Machine-learning estimates, not calculations

Calculations on Na in an interstitial position adjacent to a substitutional Ta impurity at the Zn site (Na_i–Ta_Zn) in zinc-blende ZnS in F-43m with ML-HSE06 hybrid DFT yield a binding energy (positive if they attract) (between neutral defects) of 1.01 eV.
Calculations on a substitutional Sn impurity at the Al site adjacent to a substitutional Be impurity at the Al site (SnAl–BeAl) in wurtzite AlN with ML-estimated HSE06 hybrid DFT yield a binding energy (positive if they attract) (Be_Al(0) + Sn_Al(+1) → Be_Al–Sn_Al(+1)) of 0.14 eV.